We used a machine-learned model to estimate what the named method would give for every value below; these are not calculations or measurements. Some random noise has been added.

The ML-predicted r2SCAN functional places the segregation energy (energy change on moving the dopant from inside the semiconductor to its most stable interface site) for the Zn-on-Si substitution at the SiGe(110) face beneath a layer of Gd3Si5 (remark: an idealized interface) at -1.0 eV.
When C on a host lattice site sitting between the WB2 (relaxed from COD 1510852) film and the Si(111) surface (remark: an idealized interface) is treated with ML-predicted r2SCAN, the interface segregation energy (referenced to the dopant inside the semiconductor, negative if the best interface site attracts it) is -1.3 eV.
The interface segregation energy (lowest-energy interface site minus semiconductor bulk site) for an extra vanadium atom between lattice sites at the buried interface of ScGe-covered SiGe(110) (remark: an idealized interface), according to ML-predicted r2SCAN, is -1.1 eV.
Our ML-predicted r2SCAN estimate of the segregation energy (minimum dopant energy over interface sites minus its energy within the semiconductor) for a single Zr interstitial at the interface of Ni5Ga3 (relaxed from COD 1523251) on Si(001) (remark: an idealized interface) is -2.41 eV.
According to ML-predicted r2SCAN, the best-site segregation energy (interface minus semiconductor interior) for Be on the Si sublattice at the W/Si(110) interface (remark: an idealized interface) equals -1.3 eV.
Going by ML-predicted r2SCAN, the interfacial dopant segregation energy for Pb on Si(111) with Sn at a site normally held by Si at the interface (remark: an idealized interface) should be about -0.3 eV.
The ML-predicted r2SCAN prediction for the energy of segregation (dopant at the optimal interface site minus dopant in the semiconductor) of one In atom in place of a host Si atom at an interface site in the NiGa (CsCl type)/SiGe(110) stack (remark: an idealized interface) is about -0.7 eV.
For one Al atom in an interstitial position where AuCu meets Si(001) (remark: an idealized interface), the dopant segregation energy (best interface site relative to the semiconductor interior, negative if the interface is preferred) expected from ML-predicted r2SCAN is -1.78 eV.
The ML-predicted r2SCAN number for the interface segregation energy of the B_Si substitutional defect at the buried interface of amorphous Al0.6Hf0.4O1.7-covered SiGe(001) (remark: an idealized interface; a learned potential made the glass) is -0.24 eV.
We consider interstitial Cr placed at the TiRu (relaxed from COD 1537946)-on-Si(001) interface (remark: an idealized interface), for which the ML-predicted r2SCAN best-site segregation energy (interface minus semiconductor interior) is -2.3 eV.
ML-predicted r2SCAN puts the segregation energy (dopant energy at the best interface site minus that inside the semiconductor) for the TiGa3/Si(001) interface with the Ag_i defect (remark: an idealized interface) at -2.04 eV.
The ML-predicted r2SCAN result for the solute segregation energy (energy with the dopant at its preferred interface site less that with it in the semiconductor) of Bi substituting for Si at the Si(110) face beneath a layer of ZrSi (FeB type) (remark: an idealized interface) is about -0.70 eV.
For interstitial Cu at the buried interface of amorphous Ga0.7La0.3O1.5-covered Si(001) (remark: an idealized interface; a learned potential made the glass), the interfacial segregation energy (energy at the preferred interface site, taking the semiconductor interior as zero) at the ML-predicted r2SCAN level of theory is about -1.1 eV.
[ML-predicted r2SCAN] The segregation energy (minimum dopant energy over interface sites minus its energy within the semiconductor) for a substitutional Be atom at the interface between Ni2Si and SiGe(110) (remark: an idealized interface) is -1.02 eV.
With exchange and correlation described by ML-predicted r2SCAN, the interface segregation energy (lowest-energy interface site minus semiconductor bulk site) for Te on a host lattice site at the plane of contact between YSe and Si(001) (remark: an idealized interface) is -1.5 eV.
Here the minimum segregation energy (interface minus semiconductor interior, at the most favourable site) for a single Te atom replacing Si at the Si(001) face beneath a layer of BaSi (remark: an idealized interface) is given by ML-predicted r2SCAN as -3.56 eV.
